Estimates for ideal, clean interfaces

the AlGaN2(010) [wurtzite (10-10)]/potassium sulfide (111) interface was studied in ML-predicted r²SCAN+rVV10, where its ideal work of separation equals 0.66 J m⁻².
the silver(111)/TaN-terminated ε-TaN-type tantalum nitride (11−21) interface was studied in ML-predicted r²SCAN+rVV10 (remark: this method has passed no lab check, and failed one on pairs that react), where its ideal work of separation equals 2.01 J m⁻².
Within ML-predicted r²SCAN+rVV10, the Ir3Si4(100)/copper scandium oxide (11-20) interface (remark: this method failed a lab check: work of separation) is found to have an ideal work of separation of 2.08 J m⁻².
P6/mmm YB2(10-10) on P-6m2 WC(11-20) was studied in ML-predicted r²SCAN+rVV10, where its ideal work of separation equals 5.16 J m⁻².